Estimates, from a fitted model

# ML-estimated forbidden gap [electron volts]; ML-estimated average atomic volume [Å³]; ML-estimated enthalpy of formation [eV/atom]; ML-estimated H_V [GPa]
EuHgSe₄Sn, 1.79 28.7 -0.94 1.41
Cs₃Bi₁.₆₈Sb₀.₃₂Cl₉, 2.98 33.4 -1.62 0.68
BaSe₃TlY, 2.04 30.4 -1.79 1.57
Ge₀.₉₅Sr₀.₀₅S, 1.65 21.5 -0.42 1.47
AsOOs, 1.51 13.33 -0.70 12.8
LaMg₂RbSc₄Se₁₀, 1.78 25.9 -1.83 3.10
In₃LaSe₆, 1.06 26.4 -1.05 1.98
Sn₀.₉₈Ge₀.₀₂Sb₂Te₄, 0.34 31.9 -0.21 0.66
LiBr₀.₄₁I₀.₅₉ (P6₃mc, #186), 5.83 28.8 -1.56 0.401
Ga₀.₉₂In₀.₀₈N, 2.97 11.80 -0.66 14.6
C₂MnO₂S₂, 3.40 16.74 -0.84 2.20
Bi₂.₇Sb₀.₃GaS₆, 1.49 24.4 -0.46 1.63
AgS₂Tb, 2.24 22.3 -1.53 1.53
GaN0.7Sb0.3, 0.93 15.56 -0.35 8.1
Eu₂OPd₂S₆Zn, 1.15 19.38 -1.35 3.29
GdLi₃Sb₂, 0.60 21.5 -0.90 2.67
S₃SmTm, 2.19 22.4 -2.34 3.28
Pb1.99Fe0.01GaI7, 2.21 41.3 -0.60 0.66
P21/c Rb3GaTe3, 2.28 41.4 -1.03 0.87
Be₀.₉₄Cd₀.₀₆O, 7.22 7.91 -2.96 11.8
NbNi₂O₆Sc, 2.76 10.68 -2.49 9.5
La₄GaSbS₆.₃Se₂.₇, 1.98 24.8 -1.81 2.97
Ca0.5Ba0.5LiF3, 10.66 12.06 -3.83 1.79
Cu₃LiTe₄V, 1.02 24.5 -0.40 2.55